A fitted model's guesses for materials that may not exist (not simulated directly):

Calculations on Th2NiC2 (I4/mmm) with ML-r2SCAN meta-GGA yield a least unscreened plasma energy over polarisations of 2.62 eV. Calculations on Co3NiPd2Se4 (R3) with ML-r²SCAN+rVV10 yield a least unscreened plasma energy over polarisations of 2.10 eV. Calculations on Ta5Ag2Ga5 (C2/m) with ML-r2SCAN meta-GGA yield a least unscreened plasma energy over polarisations of 2.40 eV. With ML-r2SCAN meta-GGA, we obtain for La3Zn3Ga2 (Cmcm) a least unscreened plasma energy over polarisations of 1.94 eV. With ML-r2SCAN meta-GGA, we obtain for Cd2Pd4Rh2WN3 (P4/mmm) a least unscreened plasma energy over polarisations of 2.73 eV. Calculations on Pt7SiP2 (I4/mmm) with ML-r2SCAN meta-GGA yield a least unscreened plasma energy over polarisations of 3.23 eV. Calculations on VW2Ge6 (C222) with ML-r2SCAN meta-GGA yield a least unscreened plasma energy over polarisations of 2.05 eV. Calculations on Y2PdB10 (Pbam) with ML-r2SCAN meta-GGA yield a least unscreened plasma energy over polarisations of 2.69 eV. With ML-r2SCAN meta-GGA, we obtain for Zr3IrPtAuTi3 (P-6) a least unscreened plasma energy over polarisations of 1.76 eV. With ML-r2SCAN meta-GGA, we obtain for Zr4TiO (Pnc2) a least unscreened plasma energy over polarisations of 1.77 eV. Calculations on Sc3Pd2YIn3 (P-62m) with ML-r2SCAN meta-GGA yield a least unscreened plasma energy over polarisations of 1.67 eV. Calculations on La2NiRhGe4 (Amm2) with ML-r2SCAN meta-GGA yield a least unscreened plasma energy over polarisations of 2.59 eV.